Estimates from a network trained on simulations for materials that may not exist (not calculations).

compound	symmetry	method	imaginary dielectric function ε<sub>2</sub> (interband only) at 5 eV
Y<sub>6</sub>Co<sub>2</sub>Sn	Immm	ML-r²SCAN	6.13